HfLaInTe2 [C2/m], (20-1) surface by an ML model of the study of adsorption in HSE06+D4 (starting from r2SCAN's structures) → adsorption energy ΔE_S calculated with HSE06+D4 -1.7 eV
K2ZnInSe3Br [Pmn21], (120) surface by ML-r²SCAN → ionization potential 5.1 eV
interface of In0.4375Ga0.5625As with GaAs0.1875Sb0.8125 (substrate: GaAs(001)) by ML-HSE06 + spin-orbit coupling (remark: this method failed a lab check) → ΔEv (In0.4375Ga0.5625As relative to GaAs0.1875Sb0.8125) -0.8 eV
ScPd2Ga contact on c-BN(001) by ML-r2SCAN with HSE06 band edges (remark: this method failed a lab check) → electron injection barrier 3.1 eV
amorphous La47Si29Ta24 oxynitride with 23% N by an ML model of a learned potential → ρ_mass 6.0 g/cm3
Rb4Dy3V8O24 [P-1] by ML-r2SCAN+U (remark: without LO-TO splitting) → highest phonon wavenumber at q = 0 (without LO–TO splitting) 966 cm⁻¹
Sc3CoC4 on GaSb(001) by ML-r²SCAN → interfacial energy per unit area (γ_int) 0.1 J/m2
KTl(CAs)4 [I41/a] by ML-r²SCAN → effective mass of electrons 1.4 m0